Machine-learning estimates, not calculations

* Sr(001) deposited on Pd-terminated PdCoO₂(0001): surrogate r2SCAN+rVV10 (remark: this method has passed no lab check, and failed one on pairs that react) work of separation 2.7 J/m²
* P63/mmc Mg(0001) on Fm-3m Pd(110): surrogate r2SCAN+rVV10 work of separation 3.8 J/m²
* Pm-3m ZrRu(110) on P-31c Ti3O(0001): surrogate r2SCAN+rVV10 work of separation 4.3 J/m²
* PtS(101) [P4₂/mmc] covered by Ir₂Si(100) [Pnma]: surrogate r2SCAN+rVV10 (remark: this method failed a lab check: work of separation) work of separation 2.4 J/m²